Estimated by a model fitted to DFT

Calculations on a single Al atom replacing Zr adjacent to a single Na interstitial in monoclinic ZrO2 with ML-predicted HSE06 yield a pair binding energy (Al_Zr(0) + Na_i(+1) → Al_Zr–Na_i(+1)) of 0.77 eV.